compound	symmetry	functional	predicted band gap [eV]
KTl$_{6}$Ag$_{2}$Sb$_{3}$Br$_{18}$	P-1	ML-HSE	2.67